# A fitted model's guesses

With ML-r²SCAN+rVV10, we obtain for 1L arsenene in contact with 1T-TaSe2 an unrelaxed W_sep of 0.28 J/m2.
Calculations on a-Ge–As–Sb–Te (46 at.% Ge, 25 at.% As, 24 at.% Sb and 5 at.% Te) with ML-r²SCAN+rVV10 (remark: a learned potential made the glass) yield an elastic modulus (E) of 46.0 GPa.
With ML-HSE06, we obtain for a-Si-Ti-O-N (cation ratio Si:Ti = 94:6, N/(N+O) = 0.26) (remark: a learned potential made the glass) an estimated E_g (with band tails) of 3.39 eV.
Calculations on MgAl2O4(001) (spinel structure) covered by Cu(001) with ML-r²SCAN+rVV10 (remark: this method failed a lab check) yield an ideal work of separation (W_sep) of 0.80 J/m2.
Calculations on the (110) face of Ta-Co-Rh compound TaCo4Rh in F-43m with ML-r2SCAN yield a surface formation energy of 2.68 J/m2.
With ML-r2SCAN, we obtain for the (0001) face of Ta-Ru compound TaRu3 in R-3m a surface formation energy of 2.42 J/m2.
With ML-r2SCAN, we obtain for the (130) surface of La9In2Ge3S8 in Cmcm a WF of 2.97 eV.
Calculations on the N-terminated diamond(001)–Zr2Si interface with ML-r²SCAN with HSE06 band edges (remark: this method failed a lab check) yield an n-type barrier height of 3.47 eV.
With ML-r²SCAN+rVV10, we obtain for a neutral Tb-site vacancy in Sb2Tb4S9 in P2_1/m (under terbium-rich conditions) an E_f of 7.81 eV.
With ML-r²SCAN+rVV10, we obtain for a-Si0.43Zr0.38Lu0.14Ti0.05Ox (remark: a learned potential made the glass) a formation energy relative to the pure elements of -3.33 eV/atom.
With ML-r²SCAN+rVV10, we obtain for Pm-3m KMgF3(100) on C2221 Y3TaO7(010) (remark: this method failed a lab check) a separation work of 1.05 J/m2.
Calculations on the sodium magnesium niobium oxide Na2MgNb4O8 in P2/m with ML-HSE06 yield a low-frequency dielectric constant of 11.6.
With ML-r²SCAN with hybrid band edges, we obtain for 1L WS2 covered by amorphous B0.6Si0.4O1.24N0.31 (remark: a learned potential made the glass; this method failed a lab check) a conduction-band offset (B0.6Si0.4O1.24N0.31 minus WS2) of 2.82 eV.
With ML-r2SCAN, we obtain for the (111) surface of Mg6Cu2Al in Immm a surface formation energy of 0.88 J/m2.
With ML-HSE06, we obtain for Te on Cl's site in AgBi2Te3Cl in P21/m (remark: further charges may be stable) an ε(0/−1) − E_v of 0.04 eV.
With ML-r2SCAN, we obtain for Cu4HfO4 in P2/c (remark: without LO-TO splitting) a highest-frequency Γ mode without LO–TO splitting of 752 1/cm.
Calculations on largely disordered V3Ti in contact with amorphous ZrO2 with ML-r2SCAN (remark: a learned potential made the glass; this method failed a lab check) yield an effective metal work function of 3.65 eV.
With ML-r2SCAN, we obtain for Sc2MoO5 in Pnnm a ΔE_f of -3.12 eV/atom.
With ML-HSE06 + SOC, we obtain for In0.5Ga0.5As/AlAs0.125Sb0.875 on GaSb(001) (remark: this method failed a lab check) a valence-band offset (In0.5Ga0.5As minus AlAs0.125Sb0.875) of 0.06 eV.
Calculations on Al(111) on GaPO4(01−12) (berlinite structure) with ML-r²SCAN+rVV10 (remark: this method failed a lab check) yield an ideal work of separation (W_sep) of 0.99 J/m2.
With ML-HSE06, we obtain for a (001)-oriented KNaYNbO5 surface in P4/nmm (from the bulk band edges) an E_vac − E_VBM of 5.01 eV.
Calculations on the diamond(001)–Zr2Cu interface with ML-r2SCAN yield an interfacial energy of 2.55 J/m2.
Calculations on the mercury niobium manganese hydride Hg6Nb4Mn5H30 in C2/m with ML-r2SCAN yield an estimated bandgap of 0.00 eV.
With ML-r2SCAN, we obtain for the Ga2AsSb(110)–MoIr interface an interfacial energy of 1.02 J/m2.
Calculations on the Al0.1875Ga0.8125As0.1875P0.8125/AlxGa1−xP (x = 0.5) heterojunction, strained to GaAs0.1875P0.8125 (001) with ML-HSE06 + SOC (remark: this method failed a lab check) yield a conduction-band offset (Al0.5Ga0.5P minus Al0.1875Ga0.8125As0.1875P0.8125) of -0.23 eV.
With ML-r²SCAN+rVV10 on a learned potential's paths, we obtain for F hopping between interstitial positions in CsThS2F in P2_1/m (ion charge: -1, path: the easiest) an activation energy for migration of 0.57 eV.
Calculations on Mn-doped Ag at 900 K with ML-r2SCAN yield an intergranular segregation free energy of -0.01 eV.
With ML-r2SCAN, we obtain for the potassium barium oxide K2Ba2O3 in C2/m a CBM effective mass of 0.54 m0.
With ML-r2SCAN, we obtain for the CdS(10-10)–TiPt8 interface an interfacial energy of 0.88 J/m2.
Calculations on a tetragonal HgCdTe2(001) [zincblende (100)]/orthorhombic ScAlN2(010) [wurtzite (10-10)] heterostructure, fit 2 with ML-r²SCAN+rVV10 with HSE06 band edges yield a valence-band offset (HgCdTe2 minus ScAlN2) of 0.75 eV.
Calculations on AgAuTe4 in P2/m with ML-r2SCAN yield a ΔE_f of -0.06 eV/atom.
Calculations on a-Si–As–Sb–Se (51 at.% Si, 4 at.% As, 27 at.% Sb and 18 at.% Se) with ML-r²SCAN+D3 (remark: a learned potential made the glass) yield an estimated electronic gap not counting tail states of 1.34 eV.